Surrogate-model predictions

wurtzite GaN [P63mc], As on N's site next to interstitial C
functional: ML-predicted HSE06
remark: shallow levels aren't counted
acceptor ionization energy (0/−1): 2.97 eV

aluminium nitride, (Fe_i–O_i) defect complex
functional: ML-HSE06
association energy for Fe_i^{+1} + O_i^{0} → (Fe_i-O_i)^{+1} (energy released on pairing): 0.92 eV

h-boron nitride, (Al_B–Na_B) defect complex
functional: surrogate HSE06
remark: shallow levels aren't counted
trap level Et − Ev (+1/0): 0.27 eV

zinc monoselenide, (Br_Se–Cd_Zn) defect complex
functional: estimated HSE06
association energy for Br_Se^{+1} + Cd_Zn^{0} → (Br_Se-Cd_Zn)^{+1} (energy released on pairing): 0.1 eV